Surrogate-model predictions

Task: estimate the ML-estimated r2SCAN result for interstitial Sb atoms with charge +5 in GeO2 (space group P3121) (α-quartz).
Answer: hopping barrier for long-range diffusion 1.58 eV

Task: estimate the ML-predicted HSE06 result for a complex of a Cl atom at an interstitial site and interstitial N in wurtzite AlN.
Answer: binding energy with the Fermi level at mid-gap 2.11 eV

Task: estimate the surrogate HSE06 result for a complex of one Cr atom in an interstitial position and one Li atom in place of a host Zn atom at nearest-neighbour separation in wurtzite ZnO (space group P63mc).
Answer: pair binding energy for a Fermi level at the conduction band's bottom 0.92 eV

Q: What does surrogate HSE06 give for interstitial P in the +1 charge state in 4H-SiC?
A: The kinetic barrier to long-range diffusion is 1.63 eV.

Q: What does ML-estimated HSE06 give for a nearest-neighbor pair of interstitial H and Mg on the Y site in cubic Y2O3 (remark: shallow levels aren't counted)?
A: The +1/0 charge-state transition energy above the VBM is 0.64 eV.

Q: What does ML-estimated HSE06 give for Re on Hf's site next to Sc on Hf's site in polar orthorhombic HfO2 (remark: shallow levels aren't counted)?
A: The thermodynamic charge transition level (0/-1) from the valence band is 4.07 eV.

Task: estimate the estimated HSE06 result for one C atom in place of a host O atom directly beside the Zn-on-Al substitution in rhombohedral LaAlO3 (space group R-3c) (remark: shallow levels aren't counted).
Answer: transition level above valence band (+3/+1) 2.79 eV

Q: What does ML-HSE06 hybrid DFT give for vanadium migration by the interstitial mechanism in La2O3 (space group P-3m1) (hexagonal, charge 0)?
A: The migration barrier is 1.3 eV.

Q: What does ML-estimated HSE06 give for Sb at a Si site next to interstitial Co in silicon?
A: The binding energy (positive if they attract) (Sb_Si(+1) + Co_i(0) + e⁻ → Sb_Si–Co_i(0)) is 0.06 eV.

Q: What does ML-r2SCAN give for Zn in interstitial configuration in charge state 0 in InGaAs2 (space group P-4m2) (ordered zinc-blende)?
A: The long-range migration barrier is 0.49 eV.

Q: What does surrogate HSE06 give for a complex of Sc in place of one W atom and Ti at a W site in 2H-WS2 (space group P63/mmc) (remark: shallow levels aren't counted)?
A: The -2/-3 thermodynamic level (from VBM) is 1.24 eV.

Task: estimate the ML-HSE06 result for an extra H atom between lattice sites directly beside Re on the Zn sublattice in ZnTe (space group F-43m).
Answer: binding energy (positive if they attract) (Re_Zn(+1) + H_i(+1) → Re_Zn–H_i(+2)) -0.12 eV

Q: What does ML-HSE06 give for the V_C defect immediately neighbouring Ge substituting for C in diamond?
A: The binding energy (positive if they attract) (between neutral defects) is 6.32 eV.

Q: What does surrogate r2SCAN give for Sb atom at an interstitial site [+1] in SiO2 (α-quartz)?
A: The migration barrier is 0.58 eV.

Q: What does ML-estimated r2SCAN give for interstitial Lu diffusion in ZrO2 (space group P42/nmc) (tetragonal, charge +1)?
A: The energy barrier for diffusion (excluding formation) is 2.17 eV.

Task: estimate the ML-estimated HSE06 result for a Zn atom occupying a Ga site beside substitutional Ba on the In sublattice in crystalline InGaZnO4, with Ga and Zn ordered in rows (remark: shallow levels aren't counted).
Answer: -1/-2 ionization level above the VBM 1.25 eV

Task: estimate the ML-predicted HSE06 result for Y at a site normally held by Ga in the first coordination shell of the Ga vacancy in wurtzite GaN (remark: shallow levels aren't counted).
Answer: +1/0 charge-state transition energy above the VBM 0.62 eV

Q: What does ML-predicted HSE06 give for K substituting for Ga paired with Si occupying one Sb site at nearest-neighbour distance in zinc-blende GaSb (remark: shallow levels aren't counted)?
A: The position of the 0/-1 level above the VBM is 0.13 eV.

Q: What does ML-predicted HSE06 give for the nearest-neighbour pair of Li on the Al sublattice and Sn on the Al sublattice in alpha-Al2O3?
A: The binding energy (positive if they attract) (between neutral defects) is 5.56 eV.

Q: What does ML-predicted HSE06 give for the N_S-Ni_Zn pair in zinc-blende ZnS (remark: shallow levels aren't counted)?
A: The distance of the 0/-1 level below the conduction band is 2.59 eV.

Q: What does ML-estimated HSE06 give for Hf substituting for Mg with Hf occupying one Mg site as its nearest neighbour in B1 MgO (remark: shallow levels aren't counted)?
A: The +1/0 thermodynamic level (from VBM) is 5.71 eV.

Task: estimate the surrogate HSE06 result for La on the In sublattice paired with the P-on-In substitution at nearest-neighbour distance in cubic InP (space group F-43m).
Answer: energy released by the reaction La_In(0) + P_In(+2) → La_In–P_In(+2) 0.26 eV

Task: estimate the ML-estimated HSE06 result for a complex of indium replacing a gallium atom and sodium substituting for gallium in zinc-blende GaAs (space group F-43m) (remark: shallow levels aren't counted).
Answer: ε(-1/-2) − E_V 0.35 eV

Q: What does ML-predicted HSE06 give for the Mg_Hf-F_i pair in HfZrO4 (space group Pc) (an ordered alloy) (remark: shallow levels aren't counted)?
A: The -1/-3 ionization level above the VBM is 1.81 eV.